Surrogate-model predictions

- bixbyite Sc2O3 in Ia-3, #206, interstitial Se (Se_i) diffusion, 2+ charge state: ML-estimated DFT (r2SCAN) migration barrier 1.6 eV
- 3C-SiC in F-43m, #216, vacancy-mediated vanadium diffusion on the Si sublattice, 2- charge state: estimated DFT (r2SCAN) migration barrier 3.77 eV